Within ML-r²SCAN+rVV10, hexagonal ScAl3C3(0001) on RbTmSe2(0001) (R-3m) (remark: this method failed a lab check) is found to have a W_sep of 0.98 J m-2.
monoclinic KCa7Mn7BiO22 (Cm, monoclinic) was studied in ML-HSE06, where its estimated VBM–CBM gap equals 0.00 eV.
Al0.875Ga0.125P0.8125Sb0.1875/Si0.125Ge0.875 on GaAs(110) was studied in ML-HSE06 with spin–orbit coupling (remark: this method failed a lab check), where its CBO (second layer − the first layer) equals 0.15 eV.
Within ML-r²SCAN, monoclinic Ta2NbC2 (C2/m, monoclinic) is found to have an estimated VBM–CBM gap of 0.00 eV.
Within ML-r²SCAN+U, orthorhombic InMnO3 (Pnma, orthorhombic) (remark: without LO-TO splitting) is found to have a highest phonon wavenumber at q = 0 (without LO–TO splitting) of 630 cm^-1.
Within ML-r²SCAN with HSE06 band edges, substitutional F on the O site (F(O)) in ekanite (Ca2ThSi8O20) (at the chemical potential limit most favorable to the defect) (remark: further charges may be stable) is found to have a defect formation energy at mid-gap of 0.19 eV.
Within ML-r²SCAN, Y3Si6Pd4Rh2 (I4/mmm) is found to have a plasma frequency of 4.14 eV.
Within ML-r²SCAN, the (112) surface of Zn6TiO8 (C2/m) is found to have a surface energy σ of 1.01 J m-2.